Surrogate-model predictions

* 3C-SiC in F-43m, #216, vacancy-mediated indium diffusion on the carbon sublattice, -1 charge state: ML-estimated r²SCAN migration barrier 5.6 eV